Neural-network predictions for materials that may not exist (not calculations):

ML-r2SCAN predicts that crystalline RuSrN2 on amorphous ZrO2 with 7 O/nm² between them (remark: a learned potential made the glass) has a rigid work of separation of 3.12 J m⁻².

ML-r2SCAN gives Al3Ga3As8Pd42W10 (P4/mmm, No. 123) a plasma energy of 2.71 eV.

ML-r2SCAN predicts that K3OBr (Pnma) has a G of 9.6 GPa.

ML-r2SCAN+rVV10 predicts that the (11-22) surface of ScZn2 (P6/mmm) has a surface formation energy of 1.57 J m⁻².

ML-r2SCAN gives Y4Pt3Cu5 (Pm, No. 6) an estimated band-gap energy of 0.00 eV.

ML-r2SCAN predicts that the (0001) surface of HfNbONS2 (R3m, No. 160) has a surface formation energy of 0.07 J m⁻².

an ML model of a dielectric-dependent hybrid with spin–orbit coupling predicts that the SrGeO3/CaSnO3 interface, pseudomorphic on BaTiO3(001) (remark: this method failed a lab check) has a ΔEc (CaSnO3 relative to SrGeO3) of 1.91 eV.

ML-r2SCAN and r2SCAN+rVV10 predicts that LaBiO2Se (Amm2, No. 38) has an ε(0) of 39.4.

ML-r2SCAN on a learned potential's paths gives v_Ga migration in Ti4GeGa7 (I2_12_12_1, No. 24) (path: the easiest) a migration energy of 0.46 eV.

an ML model of a dielectric-dependent hybrid with spin–orbit coupling predicts that the AgNbO3/Sr0.5Pb0.5Sn0.75Ge0.25O3 interface, pseudomorphic on SrTiO3(001) (remark: this method failed a lab check) has a ΔEc (Sr0.5Pb0.5Sn0.75Ge0.25O3 relative to AgNbO3) of 0.61 eV.

ML-r2SCANh gives PbSnO4 (Cmmm, No. 65) an ε(0) of 13.2.

ML-r2SCAN with HSE06 band edges gives a Ge atom occupying a vanadium lattice site (Ge_V) in ScVO4 (Cmcm, No. 63) (remark: further charges may be stable) a transition level ε(0/-1) measured from the VBM of 1.44 eV.

ML-r2SCAN predicts that Y2Ga2Al3 (C2/m, No. 12) has a plasma energy of 4.03 eV.

ML-r2SCAN+rVV10 gives Cs2Eu2Sb2SeS7 (P212121) an estimated band-gap energy of 0.22 eV.

ML-r2SCAN predicts that Ba2MgAs2P4 (C2, No. 5) has an ε(0) of 15.9.

ML-HSE06 predicts that Ba3Zr2Se6 (R-3c, No. 167) has an estimated band-gap energy of 0.00 eV.

ML-HSE06 gives KBC9N3F5 (P2_1/c, No. 14) an estimated band-gap energy of 3.76 eV.

ML-r2SCAN predicts that Al4C2SeS (I-4) has a hole eff. mass of 0.96 mₑ.

ML-HSE06 gives SrSe2BiO (P4/mmm, No. 123) an estimated band-gap energy of 0.00 eV.

ML-r2SCAN gives C5H7Br3N2 (P2_1/c, No. 14) a r2SCAN high-frequency relative permittivity of 3.14.

ML-r2SCAN gives CsSmP2S6 (P21) a G of 10.8 GPa.

ML-r2SCAN with HSE06's shift predicts that amorphous germanium-arsenic-tellurium-selenium (23 at.% Ge, 22 at.% As, 22 at.% Te and 33 at.% Se) (remark: a learned potential made the glass; this method failed a lab check) has an estimated Eg (Tauc) of 1.00 eV.

ML-r2SCAN+U+rVV10 gives CsTmCoCl6 (P312) an electron band mass of 40 mₑ.

ML-GW (G₀W₀@r2SCAN) gives Sc2Si2O7 (Fd-3m, No. 227) an estimated band-gap energy of 6.63 eV.